* non-crystalline C-Si-Al (24 at.% Si and 5 at.% Al, balance C, mass density 2.548 g cm⁻³): ML-r²SCAN+rVV10 (remark: a learned potential made the glass) ΔE_form 0.47 eV atom⁻¹
* NaBr (100) [Fm-3m]/BiVO4 (11-1) [C2/c] junction: ML-r²SCAN+rVV10 with HSE06 band edges valence band offset Ev(NaBr) − Ev(BiVO4) 0.02 eV
* Mn2 Pd3 (P321): ML-DFT-r2SCAN ωp 3.18 eV
* C2 N4 Si1 (Pn-3m), Li in an interstitial position (Li_i): an ML model of the study of a defect (r²SCAN, against HSE06's band edges) (remark: further charges may be stable) formation energy of the defect with the Fermi level at mid-gap, under growth conditions that favour it 0.67 eV
* amorphous As54Zn33B13 oxide: ML-r²SCAN+rVV10 (remark: a learned potential made the glass) tensile modulus 56 GPa
* Pt3Sn on amorphous Al2O3 with 2 O/nm² between them: ML-DFT-r2SCAN (remark: a learned potential made the glass) work of separation with slabs frozen at the interface geometry 1.69 J/m²
* Al1 Ca1 Rh1 (Pnma), Al/Ca site exchange, charge: 0: ML-DFT-r2SCAN ΔE for site exchange of a nearby atom pair 1.69 eV
* Cd (0001) coating on B-terminated TiB2 (0001) (aluminium diboride type): ML-r²SCAN+rVV10 (remark: this method failed a lab check) reversible work per unit area to separate the interface into two free surfaces 2.16 J/m²
* amorphous Fe62Ti18Co4Nb16: ML-DFT-r2SCAN (remark: a learned potential made the glass; the modulus is about 15% above a fully relaxed glass's) tensile modulus 127 GPa
* Bi1 Mn6 V1 (110) surface (P4/mmm): ML-DFT-r2SCAN surface formation energy 1.18 J/m²
* amorphous Hf0.9Y0.1O1.95 on monolayer MoS2: ML-r²SCAN with hybrid band edges (remark: a learned potential made the glass; this method failed a lab check) conduction band offset (CBO, Hf0.9Y0.1O1.95 relative to MoS2) 2.48 eV
* ordered Sr3As0.5P1.5 (P21/m): ML-r²SCAN+rVV10 G-modulus 18.2 GPa